Output of a DFT surrogate.

According to an ML model of a dielectric-dependent hybrid+SOC, the junction between β-AlGaO3 and β-Al1.5In0.5O3 on β-AlIn0.25Ga0.75O3(−201) (remark: this method failed a lab check) has a conduction band offset E_c(β-Al1.5In0.5O3) − E_c(β-AlGaO3) of 0.2 eV.

At the ML model of a dielectric-dependent hybrid+SOC level, the junction between SrSnO3 and LaGa0.5Sc0.5O3 on NaTa0.25Sb0.75O3(001) (remark: this method failed a lab check) shows a conduction band offset E_c(LaGa0.5Sc0.5O3) − E_c(SrSnO3) of 2.6 eV.

According to an ML model of a dielectric-dependent hybrid+SOC, SrSnO3/La0.5Y0.5ScO3 on Ca0.5Pb0.5HfO3(001) (remark: this method failed a lab check) has a conduction band offset E_c(La0.5Y0.5ScO3) − E_c(SrSnO3) of 2.7 eV.

At the ML model of a dielectric-dependent hybrid+SOC level, KNb0.25Sb0.75O3/LaScO3 on SrHf0.75Sn0.25O3(001) (remark: this method failed a lab check) shows a conduction band offset E_c(LaScO3) − E_c(KNb0.25Sb0.75O3) of 3.9 eV.

According to an ML model of a dielectric-dependent hybrid+SOC, the junction between β-Al0.75In0.5Ga0.75O3 and β-Al0.25In0.25Ga1.5O3 on β-Al1.5In0.25Ga0.25O3(001) (remark: this method failed a lab check) has a conduction band offset E_c(β-Al0.25In0.25Ga1.5O3) − E_c(β-Al0.75In0.5Ga0.75O3) of 0.0 eV.

At the ML model of a dielectric-dependent hybrid+SOC level, the junction between Sr0.5Pb0.5Sn0.75Ti0.25O3 and Ba0.5Pb0.5TiO3 on SrTiO3(001) (remark: this method failed a lab check) shows a conduction band offset E_c(Ba0.5Pb0.5TiO3) − E_c(Sr0.5Pb0.5Sn0.75Ti0.25O3) of -1.2 eV.

At the ML model of a dielectric-dependent hybrid+SOC level, the junction between β-Al1.5In0.5O3 and β-Al0.75Ga1.25O3 on β-Al0.5Ga1.5O3(−201) (remark: this method failed a lab check) shows a conduction band offset E_c(β-Al0.75Ga1.25O3) − E_c(β-Al1.5In0.5O3) of -0.4 eV.

According to an ML model of a dielectric-dependent hybrid+SOC, the junction between PbTiO3 and AgTaO3 on CaSnO3(001) (remark: this method failed a lab check) has a conduction band offset E_c(AgTaO3) − E_c(PbTiO3) of 0.4 eV.

According to an ML model of a dielectric-dependent hybrid+SOC, the junction between YScO3 and CaHfO3 on SrTiO3(001) (remark: this method failed a lab check) has a conduction band offset E_c(CaHfO3) − E_c(YScO3) of -0.5 eV.

According to an ML model of a dielectric-dependent hybrid+SOC, PbGeO3/NaSbO3 on CaHfO3(001) (remark: this method failed a lab check) has a conduction band offset E_c(NaSbO3) − E_c(PbGeO3) of 0.6 eV.

According to an ML model of a dielectric-dependent hybrid+SOC, the junction between Ba0.5Ca0.5ZrO3 and Sr0.5Pb0.5TiO3 on Ba0.5Pb0.5Hf0.5Ti0.5O3(001) (remark: this method failed a lab check) has a conduction band offset E_c(Sr0.5Pb0.5TiO3) − E_c(Ba0.5Ca0.5ZrO3) of -1.6 eV.

According to an ML model of a dielectric-dependent hybrid+SOC, the junction between YAl0.25In0.75O3 and SrSnO3 on BaSnO3(001) (remark: this method failed a lab check) has a conduction band offset E_c(SrSnO3) − E_c(YAl0.25In0.75O3) of -1.6 eV.

According to an ML model of a dielectric-dependent hybrid+SOC, the junction between K0.5Ag0.5Ta0.5Nb0.5O3 and PbZr0.5Ti0.5O3 on BaTiO3(001) (remark: this method failed a lab check) has a conduction band offset E_c(PbZr0.5Ti0.5O3) − E_c(K0.5Ag0.5Ta0.5Nb0.5O3) of 0.7 eV.

According to an ML model of a dielectric-dependent hybrid+SOC, the junction between NaTaO3 and KNbO3 on NaNbO3(001) (remark: this method failed a lab check) has a conduction band offset E_c(KNbO3) − E_c(NaTaO3) of -1.2 eV.

At the ML model of a dielectric-dependent hybrid+SOC level, the junction between β-Al0.5In0.25Ga1.25O3 and β-Al1.5In0.5O3 on β-Ga2O3(010) (remark: this method failed a lab check) shows a conduction band offset E_c(β-Al1.5In0.5O3) − E_c(β-Al0.5In0.25Ga1.25O3) of 0.6 eV.

According to an ML model of a dielectric-dependent hybrid+SOC, the junction between PbTiO3 and Ba0.5Pb0.5TiO3 on NaSbO3(001) (remark: this method failed a lab check) has a conduction band offset E_c(Ba0.5Pb0.5TiO3) − E_c(PbTiO3) of -0.1 eV.

At the ML model of a dielectric-dependent hybrid+SOC level, the junction between KNbO3 and LaSc0.5Y0.5O3 on YScO3(001) (remark: this method failed a lab check) shows a conduction band offset E_c(LaSc0.5Y0.5O3) − E_c(KNbO3) of 3.6 eV.

According to an ML model of a dielectric-dependent hybrid+SOC, β-Al1.5In0.5O3/β-Al0.75In0.25GaO3 on β-Ga2O3(−201) (remark: this method failed a lab check) has a conduction band offset E_c(β-Al0.75In0.25GaO3) − E_c(β-Al1.5In0.5O3) of -0.5 eV.

According to an ML model of a dielectric-dependent hybrid+SOC, the junction between β-In0.25Ga1.75O3 and β-In0.5Ga1.5O3 on β-Ga2O3(010) (remark: this method failed a lab check) has a conduction band offset E_c(β-In0.5Ga1.5O3) − E_c(β-In0.25Ga1.75O3) of -0.3 eV.

According to an ML model of a dielectric-dependent hybrid+SOC, the junction between β-In0.25Ga1.75O3 and β-AlGaO3 on β-AlGaO3(001) (remark: this method failed a lab check) has a conduction band offset E_c(β-AlGaO3) − E_c(β-In0.25Ga1.75O3) of 1.2 eV.

At the ML model of a dielectric-dependent hybrid+SOC level, the junction between KNbO3 and PbTiO3 on KTa0.25Sb0.75O3(001) (remark: this method failed a lab check) shows a conduction band offset E_c(PbTiO3) − E_c(KNbO3) of 0.5 eV.

At the ML model of a dielectric-dependent hybrid+SOC level, the junction between BaTiO3 and CaZrO3 on SrSnO3(001) (remark: this method failed a lab check) shows a conduction band offset E_c(CaZrO3) − E_c(BaTiO3) of 2.2 eV.

According to an ML model of a dielectric-dependent hybrid+SOC, the junction between PbHf0.5Ge0.5O3 and Ba0.5Pb0.5TiO3 on KTa0.5Nb0.5O3(001) (remark: this method failed a lab check) has a conduction band offset E_c(Ba0.5Pb0.5TiO3) − E_c(PbHf0.5Ge0.5O3) of -0.5 eV.

According to an ML model of a dielectric-dependent hybrid+SOC, the junction between NaTa0.5Sb0.5O3 and SrHf0.25Ge0.75O3 on LaGaO3(001) (remark: this method failed a lab check) has a conduction band offset E_c(SrHf0.25Ge0.75O3) − E_c(NaTa0.5Sb0.5O3) of -0.1 eV.

At the ML model of a dielectric-dependent hybrid+SOC level, β-Al0.5Ga1.5O3/β-Al1.5In0.5O3 on β-AlIn0.25Ga0.75O3(−201) (remark: this method failed a lab check) shows a conduction band offset E_c(β-Al1.5In0.5O3) − E_c(β-Al0.5Ga1.5O3) of 0.7 eV.

At the ML model of a dielectric-dependent hybrid+SOC level, the junction between KTa0.5Sb0.5O3 and SrTiO3 on SrTiO3(001) (remark: this method failed a lab check) shows a conduction band offset E_c(SrTiO3) − E_c(KTa0.5Sb0.5O3) of -1.1 eV.

According to an ML model of a dielectric-dependent hybrid+SOC, Ba0.5Ca0.5Zr0.5Hf0.5O3/Ca0.5Pb0.5SnO3 on NdScO3(001) (remark: this method failed a lab check) has a conduction band offset E_c(Ca0.5Pb0.5SnO3) − E_c(Ba0.5Ca0.5Zr0.5Hf0.5O3) of -1.3 eV.

According to an ML model of a dielectric-dependent hybrid+SOC, the junction between SrSnO3 and La0.5Y0.5ScO3 on SrTiO3(001) (remark: this method failed a lab check) has a conduction band offset E_c(La0.5Y0.5ScO3) − E_c(SrSnO3) of 2.5 eV.

At the ML model of a dielectric-dependent hybrid+SOC level, YInO3/KNb0.5Sb0.5O3 on PbZr0.25Ge0.75O3(001) (remark: this method failed a lab check) shows a conduction band offset E_c(KNb0.5Sb0.5O3) − E_c(YInO3) of -0.6 eV.

At the ML model of a dielectric-dependent hybrid+SOC level, the junction between β-AlIn0.5Ga0.5O3 and β-Al0.5Ga1.5O3 on β-Ga2O3(001) (remark: this method failed a lab check) shows a conduction band offset E_c(β-Al0.5Ga1.5O3) − E_c(β-AlIn0.5Ga0.5O3) of 0.2 eV.

At the ML model of a dielectric-dependent hybrid+SOC level, the junction between NaTaO3 and LaGaO3 on KTa0.25Nb0.75O3(001) (remark: this method failed a lab check) shows a conduction band offset E_c(LaGaO3) − E_c(NaTaO3) of 1.5 eV.

At the ML model of a dielectric-dependent hybrid+SOC level, the junction between β-Al1.25In0.25Ga0.5O3 and β-Al0.75In0.5Ga0.75O3 on β-AlIn0.25Ga0.75O3(−201) (remark: this method failed a lab check) shows a conduction band offset E_c(β-Al0.75In0.5Ga0.75O3) − E_c(β-Al1.25In0.25Ga0.5O3) of -0.6 eV.